Approximate values from a learned model for known or invented materials (not first-principles results):

compound	symmetry	theory	absorptive part ε2 of the interband dielectric function averaged from 800 to 2500 nm
VMnCo4Ge2	I41/amd, No. 141	ML-r²SCAN	18.6
CaRu5	P6/mmm	ML-r²SCAN	62.6
ScSbSe4	P2/m, No. 10	ML-r²SCAN+rVV10	4.2
La4NiAg3	P4/mmm, No. 123	ML-r²SCAN	23.5
Mo5Pt3	Cmmm, No. 65	ML-r²SCAN	73.2
BaFeGe	Cmce, No. 64	ML-r²SCAN	19.6
UNb4TeAs5	P-43m, No. 215	ML-r²SCAN	25.7
ScReZn	P4/nmm, No. 129	ML-r²SCAN	28.2
AcPt2Al	P63/mmc, No. 194	ML-r²SCAN	33.8
Pd5Hg2Ge5	C2/m	ML-r²SCAN	50.7
Sc5Sn15As16S4	Immm, No. 71	ML-r²SCAN	19.0
Ca6YSc10Sb13	I4/mmm, No. 139	ML-r²SCAN+rVV10	7.8